Fr6WF12 in R-3 was studied in ML-HSE, where its estimated energy band gap equals 5.01 eV.